amorphous 75TiO₂·25B₂O₃ by ML-r²SCAN+rVV10 (remark: a learned potential made the glass) => formation energy -3.0 eV per atom
amorphous Ge86Sc14 oxide by ML-r²SCAN+rVV10 (remark: a learned potential made the glass) => formation energy -1.9 eV per atom
amorphous Ni62Al20Ga10B8 by ML-r2SCAN meta-GGA (remark: a learned potential made the glass) => formation energy -0.3 eV per atom
amorphous Cu41Zn32Al27 oxynitride with 55% N by ML-r²SCAN+rVV10 (remark: a learned potential made the glass) => formation energy -1.1 eV per atom